Properties predicted by machine learning for known or invented materials:

Formula, Space group, Method, Remark, Result
calcium cobalt nickel bromide (Ca12CoNiBr10), #83, ML-r²SCAN, -, shear modulus 17.4 GPa
zinc telluride/MgS0.25Se0.4375Te0.3125 heterojunction on ZnTe(001), -, ML-HSE06 + spin-orbit coupling, this method failed a lab check, electron barrier from the first layer into the second -0.20 eV